Estimates for ideal, clean interfaces

Y$_{4}$C$_{5}$ (010) [Pbam]/ZnS (10$\bar{1}$0) [P6$_{3}$mc] stack | surrogate r2SCAN+rVV10 (remark: this method failed a lab check: work of separation) | work of separation 1.8 J/m²
ZrTe$_{3}$ (001) [P2$_{1}$/m]/GaAs (110) [F$\bar{4}$3m] stack | surrogate r2SCAN+rVV10 (remark: this method failed a lab check: work of separation) | work of separation 0.4 J/m²
ZrGe$_{2}$ (010) [Cmcm]/Rb$_{2}$Se (110) [Fm$\bar{3}$m] stack | surrogate r2SCAN+rVV10 (remark: this method failed a lab check: work of separation) | work of separation 0.7 J/m²
LuIr$_{2}$ (110) [Fd$\bar{3}$m]/PdSb$_{2}$ (110) [Pa$\bar{3}$] stack | surrogate r2SCAN+rVV10 | work of separation 3.4 J/m²
Si$_{2}$N$_{2}$O (110) [Cmc2$_{1}$]/IrF$_{3}$ (01$\bar{1}$2) [R$\bar{3}$c] stack | surrogate r2SCAN+rVV10 | work of separation 2.3 J/m²
Au (100) [Fm$\bar{3}$m]/AgScSe$_{2}$ (10$\bar{1}$0) [P$\bar{3}$m1] stack | surrogate r2SCAN+rVV10 (remark: this method failed a lab check: work of separation) | work of separation 1.3 J/m²
P-42m AgIn5Se8(001) on Fm-3m CaSe(100) | surrogate r2SCAN+rVV10 | work of separation 0.6 J/m²
HfSiS (001) [P4/nmm]/ZrSiS (001) [P4/nmm] stack | surrogate r2SCAN+rVV10 | work of separation 1.3 J/m²